Surrogate-model predictions

Pm-3m ThRh3(111) on R-3m NiCl2(0001) / estimated r2SCAN+rVV10 (remark: this method failed a lab check: work of separation) / work of separation (WoS): 0.56 J/m²
K(110)–α-MoB-type WB(110) interface / estimated r2SCAN+rVV10 (remark: this method has passed no lab check, and failed one on pairs that react) / interfacial cleavage energy: 1.18 J/m²
ThTe(110) [Pm$\bar{3}$m]/Pd(100) [Fm$\bar{3}$m] interface / estimated r2SCAN+rVV10 / work of separation (WoS): 3.93 J/m²
TaNi$_{2}$(112) [I4/mmm]/LaRu$_{2}$(110) [Fd$\bar{3}$m] interface / estimated r2SCAN+rVV10 / work of separation (WoS): 4.14 J/m²